Estimates for ideal, clean interfaces

[ML-estimated r2SCAN+rVV10] orthorhombic Ti6Ge5(010)/rhombohedral RbDyO2(10-14) (remark: this method failed a lab check: work of separation): work of separation = 1.28 J/m²
[ML-estimated r2SCAN+rVV10] R-3m PtCoO2(01-12) on P213 FeSi(110) (remark: this method failed a lab check: work of separation): work of separation = 2.66 J/m²